Learned estimates of DFT results for known or invented materials:

With ML-DFT-r2SCAN, we obtain for LaCe3Co4Br3Cl9 (Cmcm) a separation between the lowest conduction band and the next one of the same spin of 0.01 eV. Calculations on monoclinic Mo2MnMgO8 (C2/m) with ML-r2SCAN+U yield a separation between the lowest conduction band and the next one of the same spin of 0.02 eV. With ML-r2SCAN+rVV10, we obtain for C8H12CuSe6O4 (P-1) a separation between the lowest conduction band and the next one of the same spin of 0.62 eV. With ML-r2SCAN+U, we obtain for monoclinic MnAs4O12 (P21) a separation between the lowest conduction band and the next one of the same spin of 0.01 eV. Calculations on triclinic Ni3Cr2WAs6O24 (P1) with ML-r2SCAN+U yield a separation between the lowest conduction band and the next one of the same spin of 0.15 eV. With ML-DFT-r2SCAN, we obtain for Ca2NpO5 (C2/c) a separation between the lowest conduction band and the next one of the same spin of 0.01 eV. With ML-r2SCAN+U, we obtain for triclinic Fe7Mn3SeO4F19 (P-1) a separation between the lowest conduction band and the next one of the same spin of 0.05 eV. With ML-r2SCAN+U, we obtain for triclinic U3Na3Ba2O12 (P-1) a separation between the lowest conduction band and the next one of the same spin of 0.02 eV. With ML-r2SCAN+U, we obtain for orthorhombic ScEu3O6 (Cmc21) a separation between the lowest conduction band and the next one of the same spin of 0.00 eV. With ML-r2SCAN+rVV10, we obtain for orthorhombic BiEu2BaNa3Sb2 (Amm2) a separation between the lowest conduction band and the next one of the same spin of 0.19 eV. Calculations on monoclinic VBaAs2O8 (P21/c) with ML-r2SCAN+U yield a separation between the lowest conduction band and the next one of the same spin of 0.00 eV. Calculations on triclinic NH4CuCl3 (P1) with ML-r2SCAN+U+rVV10 yield a separation between the lowest conduction band and the next one of the same spin of 0.18 eV. Calculations on rhombohedral VTe6O13 (R-3) with ML-r2SCAN+U yield a separation between the lowest conduction band and the next one of the same spin of 0.02 eV. Calculations on monoclinic C5H8CuO5 (P21/c) with ML-r2SCAN+rVV10 yield a separation between the lowest conduction band and the next one of the same spin of 0.00 eV. With ML-r2SCAN+rVV10, we obtain for Na2RbEuCl6 (Fm-3m) a separation between the lowest conduction band and the next one of the same spin of 4.21 eV. With ML-DFT-r2SCAN, we obtain for trigonal MoY2Ra3O9 (P-3m1) a separation between the lowest conduction band and the next one of the same spin of 0.04 eV. Calculations on triclinic C9H12ClMnN5O6 (P-1) with ML-r2SCAN+rVV10 yield a separation between the lowest conduction band and the next one of the same spin of 0.09 eV. Calculations on monoclinic Pd2V7Sr2K4F31 (C2/m) with ML-r2SCAN+U yield a separation between the lowest conduction band and the next one of the same spin of 0.03 eV. Calculations on cubic CdCo3Te4 (P-43m) with ML-DFT-r2SCAN yield a separation between the lowest conduction band and the next one of the same spin of 0.07 eV. Calculations on triclinic Cu6VZrO7 (P-1) with ML-r2SCAN+U yield a separation between the lowest conduction band and the next one of the same spin of 0.15 eV. Calculations on rhombohedral RePdF6 (R-3) with ML-DFT-r2SCAN yield a separation between the lowest conduction band and the next one of the same spin of 0.15 eV. With ML-r2SCAN+U, we obtain for tetragonal Ti3Cr7Ac7Ba3O30 (P-4) a separation between the lowest conduction band and the next one of the same spin of 0.02 eV. With ML-r2SCAN+U, we obtain for Ba16Sc7VMo8O48 (I4/mmm) a separation between the lowest conduction band and the next one of the same spin of 0.10 eV. Calculations on triclinic AlSc5Th2PuN10 (P1) with ML-DFT-r2SCAN yield a separation between the lowest conduction band and the next one of the same spin of 0.14 eV.